Slide 4: Cu3AsO4 at a glance
ML-estimated energy of formation: -1.0 eV per atom